Calculated results with some random noise added

Calculations on the C_O-La_Hf complex in polar orthorhombic HfO2 with approximate HSE06 yield a 0/-1 level relative to the VBM of 3.41 eV.